A fitted model's guesses

According to ML-r2SCAN+D3, amorphous As34Sb25Se41 (remark: a learned potential made the glass) has a predicted Eg (without band tails) of 1.36 eV.
According to ML-r2SCAN+D3, amorphous Se-Sb-Ge (12 at.% Sb and 3 at.% Ge, balance Se) (remark: a learned potential made the glass) has a predicted Eg (without band tails) of 1.33 eV.
According to ML-HSE06, amorphous silicon yttrium strontium oxide (Si0.53Y0.42Sr0.05O1.74) (remark: a learned potential made the glass) has a predicted bandgap with tail states of 5.69 eV.
According to ML-HSE06, amorphous Y52Si32Al11Mg5 oxide (remark: a learned potential made the glass) has a predicted bandgap with tail states of 5.50 eV.
According to ML-HSE06, amorphous Ge35Sb24Te33S8 (remark: a learned potential made the glass) has a predicted Eg (without band tails) of 1.26 eV.
At the ML-HSE06 level, amorphous As2Sb3 (remark: a learned potential made the glass) shows a predicted Eg (without band tails) of 1.27 eV.
According to ML-HSE06, amorphous silicon lanthanum titanium oxide (Si0.6La0.37Ti0.03O1.815) (remark: a learned potential made the glass) has a predicted bandgap with tail states of 5.44 eV.
According to ML-HSE06, amorphous silicon scandium oxide (Si0.77Sc0.23O1.885) (remark: a learned potential made the glass) has a predicted bandgap with tail states of 5.72 eV.
At the ML-r2SCAN+D3 level, amorphous Se-Sb-Si (15 at.% Sb and 12 at.% Si, balance Se) (remark: a learned potential made the glass) shows a predicted Eg (without band tails) of 1.49 eV.
At the ML-r2SCAN level, amorphous silicon yttrium scandium oxide (Si0.84Y0.11Sc0.05O1.92) (remark: a learned potential made the glass) shows a predicted bandgap with tail states of 4.80 eV.
According to ML-HSE06, amorphous GeMgON (34.8 at.% Ge, 3.9 at.% Mg, 36.8 at.% O and 24.5 at.% N) (remark: a learned potential made the glass) has a predicted bandgap with tail states of 3.38 eV.
At the ML-HSE06 level, amorphous Si62Al30Y8 oxide (remark: a learned potential made the glass) shows a predicted bandgap with tail states of 5.84 eV.
According to ML-r2SCAN+D3, amorphous Ge53S13Ga13Se21 (remark: a learned potential made the glass) has a predicted Eg (without band tails) of 1.41 eV.
At the ML-r2SCAN+D3 level, amorphous As24Sb15Se61 (remark: a learned potential made the glass) shows a predicted Eg (without band tails) of 1.56 eV.
At the ML-HSE06 level, amorphous GeLaON (32.9 at.% Ge, 2.1 at.% La, 57.2 at.% O and 7.8 at.% N) (remark: a learned potential made the glass) shows a predicted bandgap with tail states of 3.91 eV.
According to ML-r2SCAN+D3, amorphous As41Ge22Si11S23Se3 (remark: a learned potential made the glass) has a predicted Eg (without band tails) of 1.48 eV.
At the ML-r2SCAN+D3 level, amorphous As22Si9Se46Te23 (remark: a learned potential made the glass) shows a predicted Eg (without band tails) of 1.48 eV.
At the ML-HSE06 level, amorphous SiAlON (28 at.% Si, 7.9 at.% Al, 56.4 at.% O and 7.7 at.% N) (remark: a learned potential made the glass) shows a predicted bandgap with tail states of 5.20 eV.
At the ML-r2SCAN level, amorphous Al64Sb36 oxide (remark: a learned potential made the glass) shows a predicted bandgap with tail states of 3.08 eV.
According to ML-r2SCAN+D3, amorphous O-As (22 at.% As, balance O) (remark: a learned potential made the glass) has a predicted Eg (without band tails) of 3.14 eV.
At the ML-r2SCAN level, amorphous aluminum silicon scandium oxide (Al0.48Si0.27Sc0.25O1.635) (remark: a learned potential made the glass) shows a predicted bandgap with tail states of 4.27 eV.
According to ML-r2SCAN+D3, amorphous Te-Ge-Se-Ga (10 at.% Ge, 8 at.% Se and 5 at.% Ga, balance Te) (remark: a learned potential made the glass) has a predicted Eg (without band tails) of 0.95 eV.
At the ML-r2SCAN+D3 level, amorphous Se-Sb-As (17 at.% Sb and 4 at.% As, balance Se) (remark: a learned potential made the glass) shows a predicted Eg (without band tails) of 1.15 eV.
At the ML-r2SCAN+D3 level, amorphous As45Se48O7 (remark: a learned potential made the glass) shows a predicted Eg (without band tails) of 1.70 eV.
According to ML-HSE06, amorphous SiAlON (19.9 at.% Si, 17 at.% Al, 58.7 at.% O and 4.4 at.% N) (remark: a learned potential made the glass) has a predicted bandgap with tail states of 5.00 eV.
According to ML-r2SCAN+D3, amorphous S-As-Si-Ge (21 at.% As, 8 at.% Si and 5 at.% Ge, balance S) (remark: a learned potential made the glass) has a predicted Eg (without band tails) of 2.38 eV.
According to ML-r2SCAN, amorphous SiTaON (25.9 at.% Si, 7.7 at.% Ta, 57.1 at.% O and 9.3 at.% N) (remark: a learned potential made the glass) has a predicted bandgap with tail states of 2.80 eV.
According to ML-HSE06, amorphous Si10Sb2O88 (remark: a learned potential made the glass) has a predicted Eg (without band tails) of 5.00 eV.
At the ML-r2SCAN+D3 level, amorphous Se-Te-As (34 at.% Te and 25 at.% As, balance Se) (remark: a learned potential made the glass) shows a predicted Eg (without band tails) of 1.24 eV.
At the ML-HSE06 level, amorphous Se-As-S (21 at.% As and 12 at.% S, balance Se) (remark: a learned potential made the glass) shows a predicted Eg (without band tails) of 2.22 eV.
At the ML-r2SCAN level, amorphous SiMgAlTiON (13.8 at.% Si, 13.4 at.% Mg, 12.5 at.% Al, 3.4 at.% Ti, 37.6 at.% O and 19.3 at.% N) (remark: a learned potential made the glass) shows a predicted bandgap with tail states of 2.50 eV.
At the ML-r2SCAN level, amorphous SiTaON (32.1 at.% Si, 4.4 at.% Ta, 40 at.% O and 23.5 at.% N) (remark: a learned potential made the glass) shows a predicted bandgap with tail states of 2.40 eV.